# Estimates from a network trained on simulations for known or invented materials

Calculations on In0.75Ga0.25As0.5P0.5/AlP on InP(001) with ML-HSE06+SOC (remark: this method failed a lab check) yield an E_c(AlP) - E_c(In0.75Ga0.25As0.5P0.5) of 0.15 eV.
With ML-hybrid DFT (HSE06), we obtain for ZnNiAl4O8 [P-1] an optical permittivity ε_opt of 3.25.
With ML-r2SCAN+rVV10, we obtain for amorphous In79Ge16Sn5 oxide (remark: a learned potential made the glass) a material density of 6.52 g/cm^3.
Calculations on Be3Al2Si6O18 [P6/mcc] with ML-DFT (r2SCAN) yield a formation energy from the elements of -3.05 eV per atom.
Calculations on the a-SiO2/crystalline WZrN2 interface with ML-DFT (r2SCAN) (remark: a learned potential made the glass; this method failed a lab check) yield an effective workfunction Φ_eff of 4.40 eV.
Calculations on a film of Ni3Ge on SiGe(110) with ML-r2SCAN with HSE06 band edges (remark: this method failed a lab check) yield a Φ_Bn of 0.67 eV.
Calculations on amorphous W92Ba8 oxide with ML-r2SCAN with HSE06's shift (remark: a learned potential made the glass; this method failed a lab check) yield an estimated Tauc band gap of 4.02 eV.
With ML-DFT (r2SCAN), we obtain for the (010) surface of LiZnAg3 [P21/m] an E_vac − E_F of 4.08 eV.
With ML-DFT (r2SCAN), we obtain for amorphous SiO2/HfO2 with an oxide layer of Ag (remark: a learned potential made the glass; this method failed a lab check; the HfO2 is largely crystalline) a ΔV_T of -0.945 V.
Calculations on Sc2Ti8FeSb2Au7 [I4/mmm] with ML-DFT (r2SCAN) yield a bare plasma frequency ω_pl of 2.44 eV.
With ML-DFT (r2SCAN), we obtain for La7NdIn7GaSe24 [P1] an ion-clamped dielectric constant (r²SCAN) of 7.88.
Calculations on KCuF3 [C2] with ML-DFT (r2SCAN) yield an estimated E_gap of 1.19 eV.
With ML-r2SCAN+rVV10 with HSE06 band edges, we obtain for the ZrTe2–monolayer BiOCl interface (remark: this method failed a lab check) a Φ_Bn of 0.32 eV.
Calculations on the a-HfSiO4/Mo3Ca interface with ML-DFT (r2SCAN) (remark: a learned potential made the glass; this method failed a lab check) yield an effective workfunction Φ_eff of 3.66 eV.
Calculations on Ti2GeO3F6 [P2_1] with ML-hybrid DFT (HSE06) yield an optical permittivity ε_opt of 3.15.
With ML-r2SCAN+rVV10, we obtain for amorphous As0.42Mg0.32S0.26 (remark: a learned potential made the glass) a material density of 3.53 g/cm^3.
With ML-r2SCAN+rVV10, we obtain for Mg3In24SbAs3P22 [P1] an electron effective mass of 0.091 m0.
Calculations on Er2Ag2SeS3 [Cm] with ML-DFT (r2SCAN) yield an electron effective mass of 0.41 m0.
Calculations on TmTiGe3 [P2/m] with ML-DFT (r2SCAN) yield a B_0 of 101 GPa.
With ML-hybrid DFT (HSE06), we obtain for Ba2LiAgF6 [P2_1/c] an estimated E_gap of 5.29 eV.
Calculations on a solid solution of silicon in palladium at a temperature of 800 K with ML-DFT (r2SCAN) yield a free energy change per solute atom on segregation from the bulk to grain boundaries of -0.92 eV.
Calculations on amorphous Ta0.48Ti0.45Ge0.07O2.24 with ML-DFT (r2SCAN) (remark: a learned potential made the glass) yield a static k value of 21.4.
With ML-DFT (r2SCAN), we obtain for a (001)-oriented surface of Cu2Zn2O3 [P2] a valence band maximum below the vacuum level of 4.87 eV.
With ML-r2SCAN+rVV10, we obtain for bilayer SnI4O12 (remark: this method failed a lab check) a W_sep of 0.732 J/m^2.